# Surrogate-model predictions for known or invented materials

Calculations on amorphous S-Ge-Se (30 at.% Ge and 24 at.% Se, balance S) with ML-DFT-r2SCAN (remark: a learned potential made the glass) yield a low-frequency dielectric constant of 6.60.

With an ML model of the study of a defect (r2SCAN, against HSE06's band edges), we obtain for the point defect Al_i in Sr3Ga3SbSi2O14 (space group P321) (remark: further charges may be stable) a defect formation energy for a midgap Fermi level, minimized over the allowed atomic chemical potentials of 2.95 eV.

With ML-DFT-HSE06, we obtain for the (101) surface plane of ZrTiO4 (zirconium titanate) (space group I4_1/a) (from the bulk band edges) an ionization potential of 7.06 eV.

Calculations on MoMn2Ir intermetallic (space group I-4m2) with ML-DFT-r2SCAN yield a bulk modulus K of 181 GPa.